# Neural-network predictions for possibly hypothetical materials

crystal	symmetry	functional	result
NbB2 contact to In2AsP(001)	-	ML-r2SCAN meta-GGA	interface energy 1.19 J/m²
LiSr3F7	C2/c	ML-HSE06 hybrid DFT	electronic permittivity 2.07